A fitted model's guesses for materials that may not exist (not simulated directly).

ZnBeSr21I10Cl36 [Pbca, no. 61] by ML-r²SCAN+rVV10 -> E_form -2.6 eV per atom
trigonal Pr2O2Se(0001)/cubic ZrO2(111) interface by ML-r²SCAN+rVV10 (remark: this method failed a lab check) -> ideal work of separation (W_sep) 2.0 J/m²
GaTe monolayer/Pb(111) by ML-r²SCAN+rVV10 with HSE06 band edges (remark: this method failed a lab check) -> electron barrier height 0.4 eV
Zn2YHf [Cmcm, no. 63] by ML-DFT (r2SCAN) -> bulk modulus 87 GPa
rock-salt LiF(100) grown on cubic ZrO2(111), fit 2 by ML-r²SCAN+rVV10 with HSE06 band edges -> VBM of LiF relative to ZrO2 -2.5 eV
S21Li36O8 [P1] by ML-r²SCAN+rVV10 -> electron effective mass 1.4 m0
Rh4PtGa3Sc9La7 [Cm, no. 8] by ML-DFT (r2SCAN) -> bulk modulus 62 GPa
Zr7PaIn5Sn [R-3m] by ML-DFT (r2SCAN) -> bare plasma frequency ωpl 2.7 eV
orthorhombic FeP2(001) covered by cubic ScPd3(100) by ML-r²SCAN+rVV10 with HSE06 band edges (remark: this method failed a lab check) -> electron barrier height 0.8 eV
(100) Pt2LaAs2 surface [P4/nmm, no. 129] by ML-DFT (r2SCAN) -> γ_surf 0.8 J/m²
LiBiTe2 [Pnma, no. 62] by ML-HSE06+D3 -> estimated bandgap 1.3 eV
BiYSe3 [P21/m, no. 11], vanadium substitutional on yttrium, at the chemical potential limit most favorable to the defect by ML-r²SCAN+rVV10 with HSE06 band edges (remark: further charges may be stable) -> midgap formation energy 0.7 eV
cubic RuAl(111)/rhombohedral MgAl2Se4(0001) interface by ML-r²SCAN+rVV10 (remark: this method failed a lab check) -> ideal work of separation (W_sep) 1.1 J/m²
(001) TiMo surface [Cmme, no. 67] by ML-DFT (r2SCAN) -> work function φ 4.5 eV
W2V2TiB4N3 [P-6m2, no. 187] by ML-DFT (r2SCAN) -> shear modulus μ 248 GPa
TaNaO2 [P63/mmc, no. 194] by ML-DFT (r2SCAN) -> mean linear CTE at 300 K 9 ×10⁻⁶ K⁻¹
W(110)/WO3(−101) (monoclinic tungsten trioxide structure) stack by ML-r²SCAN+rVV10 (remark: this method failed a lab check) -> separation work 1.6 J/m²
h-BN monolayer/In(001) by ML-r²SCAN+rVV10 -> rigid work of separation 0.3 J/m²
(110) Pd9Cr2Mg surface [P4/mmm, no. 123] by ML-DFT (r2SCAN) -> work function φ 4.6 eV
IrZnTeO6 [P312, no. 149] by ML-DFT (r2SCAN) (remark: without LO-TO splitting) -> maximum zone-center phonon frequency (no LO-TO splitting) 689 cm-1
cubic C(100) covered by fcc Pb(110) by ML-r²SCAN+rVV10 with HSE06 band edges (remark: this method failed a lab check) -> electron barrier height 4.4 eV
Ra2MnH6V4O16 [P21/c, no. 14] by ML-r²SCAN+U -> electron effective mass 15 m0
indium-magnesium-tellurium-sulfur glass (54 at.% In, 7 at.% Mg, 18 at.% Te and 21 at.% S) by ML-r²SCAN+rVV10 (remark: a learned potential made the glass) -> elastic modulus 38 GPa
Zn2Pd5Mn [I4/mmm, no. 139] by ML-DFT (r2SCAN) -> E_form -0.5 eV per atom